Surrogate-model predictions (not calculations).

ML-r2SCAN+U gives Li7CoPO9 (Cc) (at 300 K) a frequency at 90% cumulative lattice thermal conductivity of 168 cm⁻¹.